Estimates, from a fitted model

Columns: ML-estimated shear modulus [GPa]; ML-estimated volume per atom [Å³/atom]; ML-estimated thermal conductivity [W/(cm K)]
GeBNi (Cmcm, orthorhombic) = 73 10.86 0.301
CsCa0.1Cd0.9F3 = 25.4 17.92 0.0170
ZrSnNi4 = 70 13.69 0.084
YGe2 = 32.5 20.6 0.143
Rb2CdY3F13 = 26.7 15.14 0.0142
Sc2Co3Si5 = 92 13.68 0.072
Cu5Ge12 = 39.4 17.49 0.257
Zr9Ta6V5Mo4 = 42.9 18.62 0.136
O9Si3SrTi = 61 12.69 0.0273
Ti3Si0.3Ge0.7C2 = 133 12.18 0.332
Li2SiNi2S5 = 23.0 17.52 0.0251
CsTbGeO4 = 32.3 17.50 0.0199
GaInF6 (R-3) = 32.0 13.15 0.055
LiCrF4 = 41.3 10.78 0.0278
PbSn0.72Ti0.28O3 = 53 13.48 0.0181
Cu2Ga0.19Ge0.81Se3 = 23.1 21.7 0.0166
MgSn0.97Pb0.03N2 = 72 13.56 0.183
BaCu5.26Ag0.74As2 = 31.0 17.44 0.129
Mg2Si0.79Sn0.198Ge0.002Sb0.01 = 44.3 22.2 0.0391
AlLu2Ni9 = 70 13.29 0.220
Os0.3Au0.7 = 59 15.94 0.326
NbC0.9351N0.0289 = 202 11.02 0.59
AlGaIn2Sb4 = 26.3 31.1 0.0449
AlBCo0.1Ir0.9 (Cmcm) = 109 11.40 0.171